## GaAs₁₋ₓPₓ (x = 0.5625)/Al₀.₂₅Ga₀.₇₅As₀.₆₂₅P₀.₃₇₅ heterostructure on Ge(110)
ML-HSE06 with spin–orbit coupling results
remark: this method failed a lab check
valence band offset of GaAs₀.₄₃₇₅P₀.₅₆₂₅ with respect to Al₀.₂₅Ga₀.₇₅As₀.₆₂₅P₀.₃₇₅: 0.08 eV

## CdS₁₋ₓSeₓ (x = 0.5)/InP heterostructure on InP(001)
ML-HSE06 with spin–orbit coupling results
remark: this method failed a lab check
valence band offset of CdS₀.₅Se₀.₅ with respect to InP: -0.52 eV

## InₓGa₁₋ₓP (x = 0.5)/Hg₀.₆₂₅Mg₀.₃₇₅S₀.₇₅Te₀.₂₅ heterostructure on GaAs(001)
ML-HSE06 with spin–orbit coupling results
remark: this method failed a lab check
valence band offset of In₀.₅Ga₀.₅P with respect to Hg₀.₆₂₅Mg₀.₃₇₅S₀.₇₅Te₀.₂₅: -0.07 eV

## Si₁₋ₓGeₓ (x = 0.0625)/Si₁₋ₓGeₓ (x = 0.375) heterostructure on Si(110)
ML-HSE06 with spin–orbit coupling results
remark: this method failed a lab check
valence band offset of Si₀.₉₃₇₅Ge₀.₀₆₂₅ with respect to Si₀.₆₂₅Ge₀.₃₇₅: -0.34 eV

## Si0.75Ge0.25/Si0.25Ge0.625Sn0.125 on Si(110)
ML-HSE06 with spin–orbit coupling results
remark: this method failed a lab check
valence band offset of Si₀.₇₅Ge₀.₂₅ with respect to Si₀.₂₅Ge₀.₆₂₅Sn₀.₁₂₅: -0.83 eV

## GaAs0.6875P0.25Sb0.0625/Si on Ge(110)
ML-HSE06 with spin–orbit coupling results
remark: this method failed a lab check
valence band offset of GaAs₀.₆₈₇₅P₀.₂₅Sb₀.₀₆₂₅ with respect to Si: 0.09 eV

## Zn0.5625Cd0.4375S0.5625Te0.4375/ZnSe0.4375Te0.5625 on InP(001)
ML-HSE06 with spin–orbit coupling results
remark: this method failed a lab check
valence band offset of Zn₀.₅₆₂₅Cd₀.₄₃₇₅S₀.₅₆₂₅Te₀.₄₃₇₅ with respect to ZnSe₀.₄₃₇₅Te₀.₅₆₂₅: -0.22 eV

## In₀.₂₅Al₀.₆₈₇₅Ga₀.₀₆₂₅As/Al₀.₃₁₂₅Ga₀.₆₈₇₅As₀.₆₂₅P₀.₃₇₅ heterostructure on GaP₀.₈₁₂₅Sb₀.₁₈₇₅(110)
ML-HSE06 with spin–orbit coupling results
remark: this method failed a lab check
valence band offset of In₀.₂₅Al₀.₆₈₇₅Ga₀.₀₆₂₅As with respect to Al₀.₃₁₂₅Ga₀.₆₈₇₅As₀.₆₂₅P₀.₃₇₅: 0.19 eV

## Zn0.0625Cd0.9375Te/Zn0.25Mg0.75Te on CdTe(110)
ML-HSE06 with spin–orbit coupling results
remark: this method failed a lab check
valence band offset of Zn₀.₀₆₂₅Cd₀.₉₃₇₅Te with respect to Zn₀.₂₅Mg₀.₇₅Te: 0.45 eV

## In0.25Ga0.75As/AlP on GaAs0.5P0.5(001)
ML-HSE06 with spin–orbit coupling results
remark: this method failed a lab check
valence band offset of In₀.₂₅Ga₀.₇₅As with respect to AlP: 1.26 eV

## InₓGa₁₋ₓN (x = 0.25)/In₀.₁₈₇₅Al₀.₅Ga₀.₃₁₂₅N heterostructure on GaN(0001)
ML-HSE06 with spin–orbit coupling results
remark: this method failed a lab check
valence band offset of In₀.₂₅Ga₀.₇₅N with respect to In₀.₁₈₇₅Al₀.₅Ga₀.₃₁₂₅N: 0.39 eV

## InₓGa₁₋ₓAs (x = 0.25)/Al₀.₅₆₂₅Ga₀.₄₃₇₅As₀.₃₇₅Sb₀.₆₂₅ heterostructure on InP(001)
ML-HSE06 with spin–orbit coupling results
remark: this method failed a lab check
valence band offset of In₀.₂₅Ga₀.₇₅As with respect to Al₀.₅₆₂₅Ga₀.₄₃₇₅As₀.₃₇₅Sb₀.₆₂₅: -0.20 eV

## Cd0.75Mg0.25S0.5Se0.5/InP on InP(001)
ML-HSE06 with spin–orbit coupling results
remark: this method failed a lab check
valence band offset of Cd₀.₇₅Mg₀.₂₅S₀.₅Se₀.₅ with respect to InP: -0.77 eV

## InₓAl₁₋ₓN (x = 0.1875)/AlₓGa₁₋ₓN (x = 0.5) heterostructure on AlN(0001)
ML-HSE06 with spin–orbit coupling results
remark: this method failed a lab check
valence band offset of In₀.₁₈₇₅Al₀.₈₁₂₅N with respect to Al₀.₅Ga₀.₅N: 0.13 eV

## GaAs₁₋ₓSbₓ (x = 0.375)/ZnₓMg₁₋ₓS (x = 0.0625) heterostructure on GaAs(001)
ML-HSE06 with spin–orbit coupling results
remark: this method failed a lab check
valence band offset of GaAs₀.₆₂₅Sb₀.₃₇₅ with respect to Zn₀.₀₆₂₅Mg₀.₉₃₇₅S: 2.54 eV

## HgₓZn₁₋ₓSe (x = 0.125)/In₀.₅₆₂₅Al₀.₂₅Ga₀.₁₈₇₅P heterostructure on InAs(001)
ML-HSE06 with spin–orbit coupling results
remark: this method failed a lab check
valence band offset of Hg₀.₁₂₅Zn₀.₈₇₅Se with respect to In₀.₅₆₂₅Al₀.₂₅Ga₀.₁₈₇₅P: -0.17 eV

## GaAs₁₋ₓPₓ (x = 0.9375)/Si₁₋ₓGeₓ (x = 0.21875) heterostructure on Si₀.₃₇₅Ge₀.₆₂₅(001)
ML-HSE06 with spin–orbit coupling results
remark: this method failed a lab check
valence band offset of GaAs₀.₀₆₂₅P₀.₉₃₇₅ with respect to Si₀.₇₈₁₂₅Ge₀.₂₁₈₇₅: -0.24 eV

## In0.6875Al0.3125As/Hg0.0625Zn0.9375Te on InP(001)
ML-HSE06 with spin–orbit coupling results
remark: this method failed a lab check
valence band offset of In₀.₆₈₇₅Al₀.₃₁₂₅As with respect to Hg₀.₀₆₂₅Zn₀.₉₃₇₅Te: -0.29 eV

## GaAs₁₋ₓSbₓ (x = 0.875)/Al₀.₉₃₇₅Ga₀.₀₆₂₅As₀.₃₇₅Sb₀.₆₂₅ heterostructure on InAs₀.₆₈₇₅Sb₀.₃₁₂₅(001)
ML-HSE06 with spin–orbit coupling results
remark: this method failed a lab check
valence band offset of GaAs₀.₁₂₅Sb₀.₈₇₅ with respect to Al₀.₉₃₇₅Ga₀.₀₆₂₅As₀.₃₇₅Sb₀.₆₂₅: 0.48 eV

## CdS₁₋ₓSeₓ (x = 0.875)/ZnTe heterostructure on CdSe(001)
ML-HSE06 with spin–orbit coupling results
remark: this method failed a lab check
valence band offset of CdS₀.₁₂₅Se₀.₈₇₅ with respect to ZnTe: -0.83 eV

## In0.625Al0.375As0.25P0.75/Si0.71875Ge0.28125 on In0.25Al0.75As(001)
ML-HSE06 with spin–orbit coupling results
remark: this method failed a lab check
valence band offset of In₀.₆₂₅Al₀.₃₇₅As₀.₂₅P₀.₇₅ with respect to Si₀.₇₁₈₇₅Ge₀.₂₈₁₂₅: -0.60 eV

## In0.3125Al0.6875Sb/Si0.5Ge0.5 on Ge(001)
ML-HSE06 with spin–orbit coupling results
remark: this method failed a lab check
valence band offset of In₀.₃₁₂₅Al₀.₆₈₇₅Sb with respect to Si₀.₅Ge₀.₅: 0.65 eV

## In0.8125Al0.1875As/GaAs on GaP0.5Sb0.5(001)
ML-HSE06 with spin–orbit coupling results
remark: this method failed a lab check
valence band offset of In₀.₈₁₂₅Al₀.₁₈₇₅As with respect to GaAs: 0.00 eV

## In0.3125Al0.125Ga0.5625P0.6875Sb0.3125/AlAs on In0.25Al0.75P(001)
ML-HSE06 with spin–orbit coupling results
remark: this method failed a lab check
valence band offset of In₀.₃₁₂₅Al₀.₁₂₅Ga₀.₅₆₂₅P₀.₆₈₇₅Sb₀.₃₁₂₅ with respect to AlAs: 0.88 eV